A fitted model's guesses for real and hypothetical materials (not simulated directly).

Mg₉Lu₄La₈O₂₄ (space group P6₃/mmc, no. 194), neutral missing Mg atom, at the Mg-rich extreme; ML-r²SCAN+U; E_f: 0.8 eV
monolayer Sb2Te3 on TaN(100); ML-r²SCAN+rVV10 with HSE06 band edges (remark: this method failed a lab check); Schottky barrier to the conduction band: -0.4 eV